Predictions of a model fitted to DFT

compound & symmetry & theory & conduction-band effective mass [m₀] \\
\hline
H$_{23}$C$_{31}$SI$_4$N$_3$O$_5$ & C2 & ML-r2SCAN+rVV10 & 9 \\
CaGe$_7$N$_{10}$ & Pc & ML-r²SCAN & 0.3 \\
AlCdSbTe & Pc & ML-r²SCAN & 0.12 \\
TiPtBr4O2 & Cm & ML-r2SCAN+rVV10 & 1.1 \\
InC$_4$P$_{10}$H$_{10}$Cl$_2$ & P$\bar{1}$ & ML-r2SCAN+rVV10 & 2.2 \\
CsH$_2$S$_2$Tl & P1 & ML-r²SCAN & 0.5 \\
ClLaS & P1 & ML-r2SCAN+rVV10 & 1.6 \\
Rb$_2$Ni$_2$Lu$_6$O$_{18}$·8H$_2$O & P$\bar{1}$ & ML-r²SCAN & 9 \\
Cl$_5$In$_2$Mn & Cm & ML-r2SCAN+rVV10 & 3 \\
GePSe & Pnna & ML-r2SCAN+rVV10 & 0.7 \\
BRb$_3$Te$_3$ & P6$_3$/m & ML-r2SCAN+U & 1.3 \\
manganese chromium niobium oxide (Mn$_2$CrNbO$_6$) & R3 & ML-r2SCAN+U & 4 \\
cesium molybdenum oxide (Cs$_2$Mo$_2$O$_7$) & R$\bar{3}$c & ML-r2SCAN+U & 11 \\
Rb3Y2ScTe6 & C2/m & ML-r2SCAN+rVV10 & 0.6 \\
potassium chromium rhodium oxide (KCr$_2$RhO$_8$) & C2/m & ML-r²SCAN & 1.9 \\
Ba3ZnInBr6 & R-3c & ML-HSE06 & 0.9 \\
C$_3$H$_6$Br$_2$Cu$_2$N$_6$ & P2$_1$/m & ML-r2SCAN+rVV10 & 1.0 \\
AsCsH$_6$Se$_2$Te$_2$ & C2/c & ML-r²SCAN & 0.4 \\
sodium lithium molybdenum selenide (Na$_3$LiMo$_6$Se$_8$) & R$\bar{3}$ & ML-r²SCAN & 2.2 \\
potassium zirconium oxide (K$_2$ZrO$_3$) & Cccm & ML-r2SCAN+rVV10 & 0.6 \\
B$_6$H$_{10}$N$_6$ & C2/c & ML-r2SCAN+rVV10 & 2.1 \\
Ag$_6$Cl$_{18}$Cr$_9$ReTl$_2$ & Fmmm & ML-r2SCAN+rVV10 & 1.9 \\
K2Li3In5Hg10S20 & C2/m & ML-r2SCAN+rVV10 & 0.26 \\
Ga2Te3 & I41md & ML-r2SCAN+rVV10 & 0.5 \\
BaCaF$_7$KLi$_2$ & C2/m & ML-r2SCAN+rVV10 & 0.6 \\
AsNH2F2 & P21/c & ML-r2SCAN+rVV10 & 1.4 \\
NOTa & P2$_1$/c & ML-r²SCAN & 1.0 \\
Tb3NdErTm3Te12 & P1 & ML-r²SCAN & 0.6 \\
rubidium zinc oxide (Rb$_2$Zn$_2$O$_3$) & P2$_1$/c & ML-r²SCAN & 0.3 \\
CuO$_8$P$_2$Ti & P2$_1$/m & ML-r2SCAN+U & 14 \\
Au$_3$Br$_3$Cl$_6$K$_8$Li$_4$ & P$\bar{1}$ & ML-r2SCAN+rVV10 & 0.8 \\
sodium manganese oxide (Na$_8$Mn$_4$O$_{11}$) & P1 & ML-r2SCAN+U & 9 \\